Neural-network predictions for known or invented materials (not simulated directly):

We ran ML-r2SCAN on tetragonal BaLaPt [P4/mmm, No. 123] and found that its estimated band gap Eg is 0.00 eV. We ran ML-r²SCAN+U on tetragonal Ir₂GeO₄ [I4₁/a, No. 88] and found that its estimated band gap Eg is 0.05 eV. We ran ML-r2SCAN on monoclinic Pd₈CuIn₂ [C2/m, No. 12] and found that its estimated band gap Eg is 0.00 eV. When monoclinic KLiWO₄ [Cc, No. 9] is calculated with ML-r2SCAN, the estimated band gap Eg is 5.67 eV. We ran ML-r²SCAN+rVV10 on triclinic K₂InAgSnTe₄S₅ [P-1, No. 2] and found that its estimated band gap Eg is 1.17 eV. We ran ML-r2SCAN on monoclinic LuPaO₄ [C2/m, No. 12] and found that its estimated band gap Eg is 3.09 eV. We ran ML-r2SCAN on monoclinic AgO(MgO₄) [C2/c, No. 15] and found that its estimated band gap Eg is 0.00 eV. When Ba2CaF8 [Cm] is calculated with ML-r2SCAN, the estimated band gap Eg is 1.31 eV.